{"compound": "C6FeK2N6Ra", "space_group": "Fm-3m", "method": "ML-DFT-HSE06", "estimated band gap [eV]": 6.1}
{"compound": "O3TiZn", "space_group": "R-3", "method": "ML-DFT-HSE06", "estimated band gap [eV]": 4.9}
{"compound": "Ag3Cs4F25Hg2Sr6", "space_group": "C2/m", "method": "ML-DFT-HSE06", "estimated band gap [eV]": 1.4}
{"compound": "Al3BaLiN4", "space_group": "P2", "method": "ML-DFT-HSE06", "estimated band gap [eV]": 3.4}
{"compound": "O5SiSnSr", "space_group": "C2/c", "method": "ML-DD-RSH-CAM with spin-orbit coupling", "estimated band gap [eV]": 7.1}
{"compound": "F5Hg2Rb", "space_group": "Immm", "method": "ML-DFT-HSE06", "estimated band gap [eV]": 3.2}
{"compound": "AgTa2NbSe4", "space_group": "C2", "method": "ML-DD-r2SCANH with spin-orbit coupling", "estimated band gap [eV]": 0.5}
{"compound": "NbCoNiZn", "space_group": "P3m1", "method": "ML-DFT-HSE06", "estimated band gap [eV]": 0.0}
{"compound": "YScH2O2", "space_group": "P-4m2", "method": "ML-DFT-HSE06", "estimated band gap [eV]": 4.1}
{"compound": "Mg3MoO6", "space_group": "R-3", "method": "ML-DFT-HSE06", "estimated band gap [eV]": 3.9}
{"compound": "AlB3P2Bi2", "space_group": "P-4m2", "method": "ML-DFT-HSE06", "estimated band gap [eV]": 0.1}
{"compound": "HN2PRa2S2", "space_group": "P2_12_12_1", "method": "ML-DFT-HSE06", "estimated band gap [eV]": 3.9}
{"compound": "P4Sb2Zn3", "space_group": "P-1", "method": "ML-HSE06+D3", "estimated band gap [eV]": 0.8}
{"compound": "La2O9Zr3", "space_group": "C2/m", "method": "ML-DFT-HSE06", "estimated band gap [eV]": 4.6}
{"compound": "FeHf4Os6RuSn4", "space_group": "F-43m", "method": "ML-DFT-HSE06", "estimated band gap [eV]": 0.1}
{"compound": "As2BaO7Zn", "space_group": "P2_1/c", "method": "ML-DD-r2SCANH with spin-orbit coupling", "estimated band gap [eV]": 7.0}
{"compound": "Br6Rb3Ti", "space_group": "P2_1/c", "method": "ML-DFT-HSE06", "estimated band gap [eV]": 2.7}
{"compound": "AgCuSe", "space_group": "C2/m", "method": "ML-DFT-HSE06", "estimated band gap [eV]": 0.4}
{"compound": "Ba2BiCu2Sb", "space_group": "P-6m2", "method": "ML-DFT-HSE06", "estimated band gap [eV]": 0.2}
{"compound": "Ac2H2STe", "space_group": "P-3m1", "method": "ML-GW (G₀W₀@r2SCAN)", "estimated band gap [eV]": 3.3}
{"compound": "H2O2Ra2Sr", "space_group": "I4/mmm", "method": "ML-DFT-HSE06", "estimated band gap [eV]": 3.7}
{"compound": "BaF11MgMo2", "space_group": "R-3", "method": "ML-DFT-HSE06", "estimated band gap [eV]": 2.0}
{"compound": "F8KRe", "space_group": "P4/nmm", "method": "ML-DFT-HSE06", "estimated band gap [eV]": 3.7}
{"compound": "Fr5GaTe4", "space_group": "I222", "method": "ML-DFT-HSE06", "estimated band gap [eV]": 2.2}